Estimated by a model fitted to DFT

| compound | method | remark | work of interfacial separation [J/m²] |
|---|---|---|---|
| orthorhombic Ag3Sn (001) on a hcp Os (10-11) substrate | estimated r²SCAN+rVV10 | - | 3.5 |
| orthorhombic ZrGe2 (001) on a hexagonal LaGa2 (10-12) substrate | estimated r²SCAN+rVV10 | - | 1.8 |
| rutile IrO2 (110) on a cubic BaS (100) substrate | estimated r²SCAN+rVV10 | this method failed a lab check: work of separation | 1.2 |
| pyrite-type PdSb2 (111) on a trigonal MgO2H2 (0001) substrate | estimated r²SCAN+rVV10 | this method failed a lab check: work of separation | 0.4 |